## BiAl2Se4 in P4/nnc, N atom occupying a Se lattice site (N_Se)
ML-r2SCAN+rVV10 with HSE06 band edges results
remark: further charges may be stable
transition level ε(-/0) measured from the VBM: 0.7 eV

## Cu(Br) alloy at 900 K
ML-DFT (r2SCAN) results
Gibbs energy of GB segregation: -1.1 eV

## Nb5Te4 on an InGaP2 (110) substrate
ML-r2SCAN with HSE06 band edges results
remark: this method failed a lab check
electron Schottky barrier: 0.9 eV

## Ca2Rh2Sn in C2/c
ML-DFT (r2SCAN) results
bulk modulus: 78 GPa

## tetragonal FeNi (001)/Pd4Te (001) [P-421c] interface
ML-r2SCAN+rVV10 results
remark: this method failed a lab check
ideal work of separation (W_sep): 4.1 J/m2

## amorphous As46Ge18Se36
ML-r2SCAN+rVV10 results
remark: a learned potential made the glass
per-atom formation energy: 0.0 eV/atom

## amorphous Y56Si44 oxynitride with 71% N
ML-r2SCAN+rVV10 results
remark: a learned potential made the glass
gravimetric density: 4.4 g cm⁻³

## hexagonal WS2 (0001)/orthorhombic SrCaSi (100) interface
ML-r2SCAN+rVV10 results
remark: this method failed a lab check
ideal work of separation (W_sep): 0.6 J/m2

## Pb6Sb2AsI3 in C2/m
ML-r2SCAN+rVV10 results
predicted VBM–CBM gap: 0.0 eV

## WSi/HfSiO4, with 2 O/nm² at the interface
ML-DFT (r2SCAN) results
remark: a learned potential made the glass
unrelaxed work of separation: 1.2 J/m2

## cubic K2Se (110)/cubic BaO (100) interface, lattice match 2
ML-r2SCAN+rVV10 results
remark: this method failed a lab check
ideal work of separation (W_sep): 0.3 J/m2

## CoNbO4 in C2/m, (010) slab, from the bulk band edges
ML-r2SCAN+U results
IP: 6.8 eV